However they are worded, all statements below give machine-learned estimates of the named method's results, not calculations or measurements. Some random noise has been added.

Modelling an interface holding 3.7e14 H atoms per square centimetre between Tl(0001) and aluminium diboride-type MgB2(10-11) (remark: not checked against measurements) with surrogate r2SCAN, one finds that the relaxed adhesion energy (work per area to split the interface, minimized over which surface keeps the impurity) is 0.3 J/m2.
The surrogate HSE06 number for the pair binding energy (neutral charge states, negative if unbound) of a complex of Se at a site normally held by O and the Sn vacancy at nearest-neighbour separation in SnO2 is 7.6 eV.
Within surrogate HSE06, the pairwise binding energy for S at a site normally held by Si and Zn at a site normally held by Si in adjacent positions in the silicon lattice (remark: all defects neutral) comes to 3.0 eV.
According to surrogate r2SCAN+rVV10, the impurity-modified work of separation for a layer of In(101) on a substrate of tetragonal zirconia-type ZrO2(001) with O at an areal density of 4.8 nm^-2 sandwiched between them (remark: this method failed a lab check: a work of adhesion's change between two substrates) equals about 1.0 J/m².
For the total association energy (energy released when the vacancy and all dopants come together, all species neutral) for a complex of one vacancy and one Te and three Bi on adjoining lattice sites in silicon, the surrogate HSE06 value is 8.2 eV.
The surrogate r2SCAN+rVV10 result for the film-substrate work of separation (including relaxation, with the impurity remaining on the surface where it is more stable) of the Ag(111)/Fe2P-type Pd2Si(10-11) interface with B at 8.2 atoms per nm² (remark: this method has passed no lab check, and failed one on pairs that react) is about 1.8 J/m².
The table lists the surrogate HSE06 pair binding energy (energy of the isolated neutral defects minus that of the neutral pair) for Sc substituting for Si immediately neighbouring substitutional Sb in Si (Fd-3m) as 1.7 eV.
